Please note that all values here are machine-learned estimates of the indicated method's results, not actual calculations or measurements. Some random noise has been added.

Applied to W at an interstitial site in the first coordination shell of C occupying one O site in SrTiO3 (I4/mcm), surrogate HSE06 gives the binding energy (separated minus paired, all defects neutral) as about 5.15 eV.
The surrogate HSE06 number for the neutral binding energy (referenced to the two isolated neutral defects, positive if pairing is favoured) of one Cu atom in an interstitial position immediately neighbouring As on the Ge sublattice in SiGe (F-43m) is about 0.12 eV.
For a system consisting of one Ti atom in an interstitial position next to the Co interstitial in germanium, the surrogate HSE06 neutral complex binding energy is 1.6 eV.
Using surrogate HSE06, we find that the neutral binding energy (referenced to the two isolated neutral defects, positive if pairing is favoured) for a defect pair in germanium with a substitutional Fe atom next to the Se-on-Ge substitution is 2.07 eV.
Note on a cluster of three P substituted next to a vacancy in germanium after capturing an interstitial Au atom (remark: all defects neutral): interstitial trapping energy with surrogate HSE06 is 4.15 eV.
In this work, the energy of segregation (dopant at the optimal interface site minus dopant in the semiconductor) for the Ta_i defect at the interface between Hf5Si3 (Mn5Si3 type) and Ge(110) (remark: an idealized interface) at the surrogate r2SCAN level is about -4.3 eV.
The surrogate r2SCAN functional places the segregation energy for substitutional In on the Si site placed at the Cr3Si-on-Si(001) interface (remark: an idealized interface) at -1.3 eV.
The relaxed separation work obtained with surrogate r2SCAN+rVV10 for NiAl(110) on C49-type HfSi2(101) with 9.4 atoms/nm² of Cl where the two meet (remark: this method has passed no lab check, and failed one on pairs that react) is 0.79 J/m2.
Note on the nearest-neighbour configuration of Ba at a site normally held by Si and Zr occupying one Si site in SiGe (F-43m): binding energy (energy released when two neutral defects form a neutral pair) with surrogate HSE06 is 1.6 eV.
Turning to zinc-blende AlAs with one vanadium atom in an interstitial position sitting right next to the Li_i defect (remark: all defects neutral), the surrogate HSE06 binding energy amounts to 0.99 eV.
The binding energy (cost of moving the two defects far apart, all species neutral) obtained with surrogate HSE06 for one Fe atom adsorbed on the sheet as a nearest neighbour of the Ti adatom in monolayer MoSe2 is 2.8 eV.
Method: surrogate r2SCAN; property: interfacial dopant segregation energy; structure: Se at a site normally held by Si at the interface that SiGe(110) forms with ZrGe2 (remark: an idealized interface); value: about -2.08 eV.
Question: For Te at a site normally held by Si at the interface of Si(001) with an overlayer of Eu (remark: an idealized interface), what is the dopant segregation energy (positive if the dopant prefers the semiconductor interior to every interface site) in surrogate r2SCAN? Answer: about -5.4 eV.
Note on C substituting for As next to an extra O atom between lattice sites in zinc-blende AlAs: neutral-pair binding energy (positive when the pair is more stable than its separate neutral parts) with surrogate HSE06 is about 0.47 eV.
For the binding energy (separated minus paired, all defects neutral) of a pair of adjacent defects in Sc2O3 (Ia-3) comprising Na at an interstitial site and the Al interstitial, surrogate HSE06 yields -0.77 eV.
The predicted segregation energy (energy change on moving the dopant from inside the semiconductor to its most stable interface site) for the S-on-Si substitution at the buried interface of RhGe (MnP type)-covered Si(001) (remark: an idealized interface), using surrogate r2SCAN, is -2.1 eV.
Applied to the W(110)/Mn5Si3-type Ti5Si3(10-10) interface with H impurities at 2.6e14 cm⁻² (remark: not checked against measurements), surrogate r2SCAN gives the film-substrate work of separation (including relaxation, with the impurity remaining on the surface where it is more stable) as 4.18 J/m².
The surrogate r2SCAN value of the relaxed work of separation (impurity left on the energetically preferred surface) for the Ag(111)/MnP-type NiGe(111) junction incorporating S at an areal density of 13.5 nm^-2 (remark: not checked against measurements) is 0.6 J/m2.
